Learned estimates of DFT results for materials that may not exist.

| Crystal | Symmetry | Method | Lowest plasmon energy ħω_pl [eV] |
|---|---|---|---|
| BaMg2IrZn | #123 | ML-DFT-r2SCAN | 10.5 |
| GaSiMo4Au8 | P21/m | ML-DFT-r2SCAN | 13.8 |
| SrPt4Sn | #216 | ML-DFT-r2SCAN | 12.1 |
| BaNbIrAs2 | I-4m2 | ML-DFT-r2SCAN | 13.5 |
| Lu5Ni6Pt9 | #42 | ML-DFT-r2SCAN | 13.8 |
| Nb3Se4 | P63/m | ML-DFT-r2SCAN | 20.5 |
| LaSe2 | P4/nmm | ML-r²SCAN+rVV10 | 4.3 |
| Nb5BaIr6 | Immm | ML-DFT-r2SCAN | 13.1 |